# Machine-learning estimates for possibly hypothetical materials

With ML-DFT (r2SCAN), we obtain for KNaGdNbO$_5$ (101) [P4/nmm] an ionization potential of 4.2 eV. Calculations on the (131) surface of C15H17ClN2 [P-1] with ML-r2SCAN+rVV10 yield an ionization potential of 5.5 eV. Calculations on TmY$_{15}$O$_{24}$ (10$\bar{3}$) [C2] with ML-DFT (r2SCAN) (remark: 4f levels left out) yield an ionization potential of 5.4 eV. Calculations on Al$_2$Te$_5$ (001) [P2$_1$/c] with ML-r2SCAN+rVV10 yield an ionization potential of 5.2 eV. Calculations on the (11-1) surface of ZrWO4 [P2/c] with ML-r2SCAN+U+rVV10 yield an ionization potential of 4.9 eV. Calculations on ZrSnP$_2$SeO$_{12}$ (112) [Fmm2] with ML-DFT (r2SCAN) yield an ionization potential of 7.5 eV. Calculations on MgGeUO$_6$ (100) [P4$_2$nm] with ML-r2SCAN+rVV10 yield an ionization potential of 7.8 eV. With ML-DFT (r2SCAN), we obtain for Be$_2$GaPN$_4$ (101) [Pnma] an ionization potential of 5.7 eV. Calculations on NaMgAs (110) [F$\bar{4}$3m] with ML-r2SCAN+rVV10 yield an ionization potential of 4.2 eV. With ML-DFT (r2SCAN), we obtain for Al$_2$Ga$_6$Sb$_3$As$_4$P (010) [C2/m] an ionization potential of 5.0 eV. With ML-DFT (r2SCAN), we obtain for the (100) surface of Sc2SeS2 [Pnma] an ionization potential of 6.2 eV. With ML-DFT (r2SCAN), we obtain for the (0001) surface of Ra2O(OH)2 [R-3m] an ionization potential of 3.7 eV. Calculations on YGaO$_3$ (100) [Pnma] with ML-DFT (r2SCAN) yield an ionization potential of 6.5 eV. Calculations on PbSnO$_2$ (100) [Pbca] with ML-DFT (r2SCAN) yield an ionization potential of 4.9 eV. With ML-r2SCAN+rVV10, we obtain for the (112) surface of NaCaSbTe3 [Imm2] an ionization potential of 4.8 eV. Calculations on the (110) surface of Y4TiO4Se4 [C2/m] with ML-DFT (r2SCAN) yield an ionization potential of 5.7 eV. Calculations on a (112)-oriented surface of Mg$_3$(SO$_4$)$_2$(SeO$_4$) [P1] with ML-DFT (r2SCAN) yield an ionization potential of 7.9 eV. Calculations on LiHoSe$_2$ (0001) [R$\bar{3}$m] with ML-DFT (r2SCAN) (remark: 4f levels left out) yield an ionization potential of 4.6 eV. Calculations on Li$_3$Se$_4$ (20$\bar{1}$) [C2/m] with ML-DFT (r2SCAN) yield an ionization potential of 4.9 eV. Calculations on the (100) surface of Ca3ZrTi2Si3O15 [C2/c] with ML-DFT (r2SCAN) yield an ionization potential of 6.8 eV. Calculations on Mg$_2$Be$_3$Te$_5$ (30$\bar{4}$) [P2$_1$] with ML-DFT (r2SCAN) yield an ionization potential of 5.8 eV. Calculations on Sr$_3$Sb$_2$O$_6$ (001) [P$\bar{1}$] with ML-DFT (r2SCAN) yield an ionization potential of 4.7 eV. With ML-DFT (r2SCAN), we obtain for KNi$_2$Nb$_3$O$_{10}$ (201) [P4/mmm] an ionization potential of 5.6 eV. Calculations on the (11-20) surface of Na3GaSi2O7 [P63] with ML-DFT (r2SCAN) yield an ionization potential of 4.9 eV. With ML-DFT (r2SCAN), we obtain for the (001) BaUSe₂I₄ surface [C2/m, #12] an ionization potential of 6.0 eV. Calculations on cadmium orthosilicate (100) [Pnma] with ML-r2SCAN+rVV10 yield an ionization potential of 6.0 eV. Calculations on Na$_2$ZnO$_2$ (100) [P2$_1$/c] with ML-DFT (r2SCAN) yield an ionization potential of 3.7 eV. Calculations on the (001) surface of LiAl(SO4)2 [P-4] with ML-DFT (r2SCAN) yield an ionization potential of 7.8 eV. With ML-r2SCAN+rVV10, we obtain for Ca$_2$GdRuO$_6$ (211) [P$\bar{1}$] an ionization potential of 5.1 eV. With ML-DFT (PBEsol), we obtain for the (10-12) surface of Pb2(BO3)Br [P321] an ionization potential of 5.8 eV. Calculations on CeAl$_4$C$_4$ (110) [I4/m] with ML-r2SCAN+rVV10 yield an ionization potential of 3.3 eV. Calculations on aluminum monophosphide (110) [F$\bar{4}$3m] with ML-DFT (PBEsol) yield an ionization potential of 5.9 eV.